Approximate values: calculated results with some random noise added.

The binding energy of the complex (positive if bound) for neutral pair from neutral constituents that approximate HSE assigns to the Ti_Hf-In_Hf associate in monoclinic hafnium(IV) oxide is 0.20 eV.
Note on a bilayer with antimonene on top of tungsten disulfide (remark: this method failed a lab check: barrier for holes): hole barrier from WS₂ into antimonene with approximate r2SCAN+rVV10 with HSE06 band edges is -1.1 eV.
We report the approximate r²SCAN segregation energy from bulk Si₀.₇₅Ge₀.₂₅ for Si₀.₇₅Ge₀.₂₅ on (001) Si with Pb substitution for either Ge or Si at the interface (1.69×10¹⁴ cm⁻²) (remark: the alloy is an ordered stand-in) as about 0.0 eV.
In this work, the transition level ε(6+/5+) measured from the VBM for F on O's site next to N on O's site in monoclinic ZrO2 (P21/c) (remark: F_O–N_O(+6) may not be converged; F_O–N_O(+5) may not be converged) at the approximate PBE0 level is 0.95 eV.
With the approximate HSE functional, the binding energy of the complex (positive if bound) for neutral pair from neutral constituents for a vacancy of As next to a vacancy of B in cubic BAs (F-43m) (remark: v_As–v_B can rearrange into a lower defect; v_As(0) can rearrange into a lower defect) works out to 2.64 eV.
The highest saddle-point energy for solute jumps obtained with approximate HSE for the Cl–vacancy pair moving on the O sublattice in wurtzite beryllium monoxide (q = +1) (remark: At the highest saddle the closed shell isn't the lowest electronic state) is 4.51 eV.
Within the approximate r²SCAN approximation, the strongest segregation energy for silicon in iridium at 550 K takes the value about -1.4 eV.
We report the approximate r²SCAN highest saddle-point energy for solute jumps for Se migration by the vacancy mechanism in AlAs (F-43m, zinc-blende, on As's site, paired with a vacancy of As, charge +2) (remark: The guest and the vacancy have formal charges of one sign, so they may repel, and be kept together only by the definition) as 1.9 eV.
Density functional theory with approximate r2SCAN (Ansatz, unrelaxed) puts the Φ_Bn shift for substitutional B on Si site 2 of plane 2, with 4 Si nearest neighbors, in sample 10 of an amorphous Ti₀.₅₀Si₀.₅₀ contact to Si at 0.34 eV.
The predicted hole barrier height for the PdZn–3C-SiC (110) interface (remark: this method failed its lab check), using approximate r2SCAN with HSE06 band edges, is 1.8 eV.
Approximate HSE metastable transition level ε(0/-) measured from the VBM for Mg on Hf's site next to Ti on Hf's site in HfZrO4 (Pc, an ordered alloy): 1.11 eV.
Using approximate r²SCAN, we find that the change in the band offsets of GaP relative to Si for GaP on Si(001) with Sn incorporated on Si sites at the interface (1.69×10¹⁴ cm⁻²) is 0.02 eV.
Approximate HSE | O on N's site next to S on N's site in wurtzite AlN (P63mc) | binding energy of the complex (positive if bound) for neutral pair from neutral constituents | about 1.9 eV
This section concerns the As–vacancy pair moving on the Si sublattice in C54 titanium disilicide, whose upper limit of the migration energy for three-dimensional diffusion in approximate r²SCAN is 0.85 eV.
Approximate r2SCAN with HSE06 band edges puts the hole barrier height for Pd5B2 on 3C-SiC(001) (remark: this method failed its lab check) at 1.6 eV.
